Surrogate-model predictions

Crystal & Case & Functional & Binding energy for Ta_Hf(-1) + Cu_i(-1) → Ta_Hf–Cu_i(-2) [eV] \\
\hline
monoclinic HfO2 & Ta on the Hf sublattice with an extra Cu atom between lattice sites as its nearest neighbour & estimated HSE06 & 0.28 \\